Machine-learning estimates, not calculations

With estimated r2SCAN+rVV10, we obtain for β-Ta₂N (101̄0) on a trigonal SiO₂ (101̄0) substrate (remark: this method failed a lab check: work of separation) an ideal work of separation (W_sep) of 3.8 J m⁻². Calculations on monoclinic Ga₂O₃ (100) on a cubic InSb (100) substrate with estimated r2SCAN+rVV10 yield an ideal work of separation (W_sep) of 0.4 J m⁻². Calculations on bcc Cr (110) on a hexagonal Pt₂B (101̄0) substrate with estimated r2SCAN+rVV10 yield an ideal work of separation (W_sep) of 4.7 J m⁻². Calculations on the interface between Ni (001) and AlN (101̄0) (wurtzite structure) with estimated r2SCAN+rVV10 (remark: this method failed its lab check) yield a separation work of 2.8 J m⁻². Calculations on tetragonal TiGa₃ (001) on a hexagonal NbSi₂ (101̄1) substrate with estimated r2SCAN+rVV10 yield an ideal work of separation (W_sep) of 3.1 J m⁻². With estimated r2SCAN+rVV10, we obtain for rock-salt NbN (100) on a rhombohedral KTbS₂ (101̄1) substrate (remark: this method failed a lab check: work of separation) an ideal work of separation (W_sep) of 0.7 J m⁻². Calculations on P6/mmm TiB2(10-12) on Fm-3m ZrO2(110) with estimated r2SCAN+rVV10 (remark: this method failed a lab check: work of separation) yield an ideal work of separation (W_sep) of 2.3 J m⁻². With estimated r2SCAN+rVV10, we obtain for tetragonal MoSi₂ (110) on a monoclinic Co₂Al₉ (101) substrate an ideal work of separation (W_sep) of 3.2 J m⁻². With estimated r2SCAN+rVV10, we obtain for Cmcm YSi(111) on Im-3m Mo(110) an ideal work of separation (W_sep) of 3.4 J m⁻². With estimated r2SCAN+rVV10, we obtain for Pnma YAlO3(001) on Fm-3m ZrO2(110) an ideal work of separation (W_sep) of 2.2 J m⁻². Calculations on R32 Ni3S2(01-12) on P63/mmc Zr(0001) with estimated r2SCAN+rVV10 yield an ideal work of separation (W_sep) of 3.9 J m⁻². Calculations on L12 ScRh₃ (111) on an orthorhombic RuSb₂ (101) substrate with estimated r2SCAN+rVV10 (remark: this method failed a lab check: work of separation) yield an ideal work of separation (W_sep) of 3.1 J m⁻². With estimated r2SCAN+rVV10, we obtain for CuAu-type NbIr (101) on a rhombohedral Ti₂O₃ (112̄0) substrate an ideal work of separation (W_sep) of 3.6 J m⁻². With estimated r2SCAN+rVV10, we obtain for Fd-3m HfMo2(110) on I4/mmm Y2BiO2(101) an ideal work of separation (W_sep) of 2.6 J m⁻². With estimated r2SCAN+rVV10, we obtain for Pm-3m SrHg(100) on I41/amd YSi2(101) an ideal work of separation (W_sep) of 1.8 J m⁻². Calculations on P63/mmc Cd(0001) on F-43m CdTe(111)B with estimated r2SCAN+rVV10 (remark: this method failed a lab check: work of separation) yield an ideal work of separation (W_sep) of 0.6 J m⁻². Calculations on I-4 Zr3Te(100) on Fm-3m Ir2P(110) with estimated r2SCAN+rVV10 yield an ideal work of separation (W_sep) of 4.2 J m⁻². With estimated r2SCAN+rVV10, we obtain for cubic Ge (110) on a cubic Mg₂Sn (111) substrate an ideal work of separation (W_sep) of 1.1 J m⁻². With estimated r2SCAN+rVV10, we obtain for the interface between Ce (111) and W₂C (101) (ζ-Fe2N structure) (remark: this method has passed no lab check, and failed one on pairs that react) a separation work of 4 J m⁻². With estimated r2SCAN+rVV10, we obtain for orthorhombic Pt₂Ge₃ (201) on a tetragonal FeF₂ (110) substrate (remark: this method failed a lab check: work of separation) an ideal work of separation (W_sep) of 1 J m⁻². Calculations on cubic FeCo (110) on a rhombohedral NaInSe₂ (101̄1) substrate with estimated r2SCAN+rVV10 (remark: this method failed a lab check: work of separation) yield an ideal work of separation (W_sep) of 1.7 J m⁻². With estimated r2SCAN+rVV10, we obtain for tetragonal SrGa₄ (112) on a cubic SnTe (100) substrate (remark: this method failed a lab check: work of separation) an ideal work of separation (W_sep) of 0.8 J m⁻². Calculations on bcc Cs (111) on an α-Ga (001) substrate with estimated r2SCAN+rVV10 yield an ideal work of separation (W_sep) of 1 J m⁻². With estimated r2SCAN+rVV10, we obtain for tetragonal Pd₄Se (001) on a zinc-blende BN (100) substrate (remark: this method failed a lab check: work of separation) an ideal work of separation (W_sep) of 3.8 J m⁻². Calculations on P63/mmc Nb2GaC(0001) on P6/mmm ZrB2(10-11) with estimated r2SCAN+rVV10 yield an ideal work of separation (W_sep) of 4.4 J m⁻². With estimated r2SCAN+rVV10, we obtain for Fm-3m TaN(100) on P42/mnm IrO2(101) an ideal work of separation (W_sep) of 4.2 J m⁻². With estimated r2SCAN+rVV10, we obtain for orthorhombic MgTe₂O₅ (001) on an orthorhombic Ag₂O₃ (010) substrate an ideal work of separation (W_sep) of 1.8 J m⁻². Calculations on 3C-Ag (111) on a hexagonal NiSb (101̄0) substrate with estimated r2SCAN+rVV10 yield an ideal work of separation (W_sep) of 1.4 J m⁻². Calculations on P4/mmm FeNi(100) on P42/mnm IrO2(100) with estimated r2SCAN+rVV10 yield an ideal work of separation (W_sep) of 4 J m⁻². Calculations on P63mc PbI2(0001) on R-3m Sr3P2O8(0001) with estimated r2SCAN+rVV10 yield an ideal work of separation (W_sep) of 0.2 J m⁻². With estimated r2SCAN+rVV10, we obtain for orthorhombic OsP₂ (101) on an orthorhombic PtGeSe (010) substrate an ideal work of separation (W_sep) of 2.2 J m⁻². Calculations on hexagonal CrSb (101̄0) on a NaCl-type LiI (100) substrate with estimated r2SCAN+rVV10 (remark: this method failed a lab check: work of separation) yield an ideal work of separation (W_sep) of 0.2 J m⁻².